Surrogate-model predictions for known or invented materials:

crystal  symmetry  method  bulk modulus B [GPa]
Cr2W  Fd-3m  ML-r2SCAN  284